Values estimated by a neural network:

We ran ML-r²SCAN+rVV10 on MoN (10-11) [P6_3mc] deposited on WC (11-20) [P-6m2] (remark: this method failed a lab check) and found that its work of separation W_sep is 4.89 J m-2.
When LiTl (100) [Pm-3m] deposited on TiCoSb (100) [F-43m] is calculated with ML-r²SCAN+rVV10 (remark: this method failed a lab check), the work of separation W_sep is 1.86 J m-2.
When GaP (100) [F-43m] deposited on CaGa2As2 (10-14) [R-3m] is calculated with ML-r²SCAN+rVV10 (remark: this method failed a lab check), the work of separation W_sep is 1.14 J m-2.
We ran ML-r²SCAN+rVV10 on PbS (100) [Fm-3m] deposited on PbTiO3 (100) [P4mm] (remark: this method failed a lab check) and found that its work of separation W_sep is 1.01 J m-2.
We ran ML-r²SCAN+rVV10 on C2/m Ga2O3(100) on P63/mmc MoTe2(0001) (remark: this method failed a lab check) and found that its work of separation W_sep is 0.39 J m-2.
When Cs (100) [Im-3m] deposited on BaNb4O6 (001) [P4/mmm] is calculated with ML-r²SCAN+rVV10 (remark: this method failed a lab check), the work of separation W_sep is 0.74 J m-2.
When Cd (0001) [P6_3/mmc] deposited on Cu (111) [Fm-3m], fit 2 is calculated with ML-r²SCAN+rVV10 (remark: this method failed a lab check), the work of separation W_sep is 2.03 J m-2.
When BiOI (001) [P4/nmm] deposited on ZrO2 (111) [Fm-3m] is calculated with ML-r²SCAN+rVV10 (remark: this method failed a lab check), the work of separation W_sep is 0.31 J m-2.